Machine-learning estimates, not calculations

Mo on Sn's site next to S on O's site in litharge-type SnO was studied in surrogate HSE06 (remark: shallow levels aren't counted), where its +2/+1 charge-state transition energy above the VBM equals 0.35 eV.